- double-layer VTe2I2: ML-r2SCAN+rVV10 (remark: this method failed a lab check) separation energy per unit area 0.236 J m⁻²